Machine-learning estimates, not calculations

At the ML-HSE06 level, a complex of tin replacing a carbon atom and the silicon vacancy in 4H-SiC shows a pair binding energy for a Fermi level at the conduction band's bottom of 3.69 eV. At the ML-estimated HSE06 level, B on the Ti sublattice immediately neighbouring the Ti monovacancy in rutile TiO2 shows a binding energy (positive if they attract) (B_Ti(0) + v_Ti(0) → B_Ti–v_Ti(0)) of 0.69 eV. At the ML-HSE06 level, a single B atom replacing Mo directly beside a vacant Mo site in molybdenite (MoS2) (space group P63/mmc) (remark: shallow levels aren't counted) shows an energy of the -1/-2 transition above the valence band top of 0.7 eV. According to ML-HSE06, Ge on Zn's site next to interstitial Cu in wurtzite ZnO has a binding energy with pair and constituents neutral of 0.33 eV. According to ML-estimated HSE06, a Be atom occupying a Si site next to a Zr_Si substitution in hafnon, HfSiO4 (remark: shallow levels aren't counted) has a ε(0/-1) above the valence band maximum of 1.7 eV. According to ML-HSE06, the La_Ga-O_i pair in InGaZnO4 (space group P2/m) (an ordered alloy) has a binding energy (positive if they attract) (La_Ga(0) + O_i(-2) → La_Ga–O_i(-2)) of 0.72 eV. According to estimated HSE06, Ti occupying one Ga site immediately neighbouring Se on the P sublattice in zinc-blende GaP (space group F-43m) has a charge-neutral pair binding energy of 1.14 eV. At the surrogate HSE06 level, Si on Sn's site next to interstitial H in litharge-type SnO shows a binding energy with the Fermi level at the conduction band's bottom of 0.44 eV. At the estimated HSE06 level, a single C atom replacing N next to Cl at a site normally held by N in sinoite (Si2N2O) shows a defect-pair binding energy for C_N(-1) + Cl_N(0) → C_N–Cl_N(-1) of 0.34 eV. At the ML-estimated HSE06 level, a nearest-neighbor pair of Ba substituting for La and a B_La substitution in hexagonal La2O3 shows a binding energy when E_F lies at mid-gap of 0.39 eV. According to ML-predicted HSE06, a complex of Al substituting for Ga and an interstitial N atom at nearest-neighbour separation in beta-Ga2O3 (space group C2/m) (remark: shallow levels aren't counted) has a transition level below conduction band (+2/+1) of 2.81 eV. According to surrogate HSE06, B replacing a Zr atom beside an As_Zr substitution in Hf0.5Zr0.5O2 in hafnia's polar orthorhombic form, with Hf and Zr in alternate (001) planes (remark: shallow levels aren't counted) has a +2/+1 charge-state transition energy above the VBM of 0.74 eV. At the ML-r2SCAN level, migration of interstitial N in Sc2O3 (space group Ia-3) (bixbyite, charge -1) shows a long-range migration barrier of 1.55 eV. According to ML-predicted HSE06, a complex of boron in place of one magnesium atom and an Y_Mg substitution in rock-salt MgO has a binding energy at E_F = the valence band's top of 0.07 eV. According to surrogate r2SCAN, the Zn_Si–V_Si complex in fluorite-type CoSi2 has a diffusion barrier of 1.83 eV. According to estimated r2SCAN, the +2 state of interstitial Ru atoms in BN (space group P63/mmc) (hexagonal) has a long-range migration barrier of 0.78 eV. According to surrogate HSE06, a Ni_i interstitial beside an extra, interstitial H atom in diamond cubic Si (space group Fd-3m) (remark: shallow levels aren't counted) has a transition level below conduction band (+1/-1) of 0.51 eV. According to ML-predicted HSE06, a complex of yttrium substituting for hafnium and a V_Hf vacancy in monoclinic HfO2 has a binding energy of the pair in charge state -5 of -0.62 eV. According to ML-estimated HSE06, Be substituting for C and the O interstitial side by side in cubic diamond (C) (remark: shallow levels aren't counted) has a transition level below conduction band (0/-1) of 2.69 eV. According to ML-estimated HSE06, K occupying one Be site as a nearest neighbour of a single F atom replacing O in wurtzite BeO has a binding energy (positive if they attract) (F_O(-3) + K_Be(-1) → F_O–K_Be(-4)) of 0.38 eV. According to ML-HSE06, the K_In-S_O pair in bixbyite In2O3 (space group Ia-3) has an energy lowering upon pairing, K_In(0) + S_O(+4) → K_In–S_O(+4) of 4.66 eV. At the ML-HSE06 level, bismuth at a germanium site paired with titanium substituting for germanium in germanium shows a reaction energy gain for Bi_Ge(+1) + Ti_Ge(0) → Bi_Ge–Ti_Ge(+1) of 0.14 eV. According to surrogate HSE06, F substituting for O next to an interstitial Be atom in monoclinic ZrO2 has a binding energy (positive if they attract) (between neutral defects) of 0.33 eV. According to surrogate HSE06, a complex of one Li atom in an interstitial position and substitutional F on the O site at nearest-neighbour separation in tetragonal SrTiO3 has an equilibrium binding energy at the host's own trapped hole's level of -0.13 eV.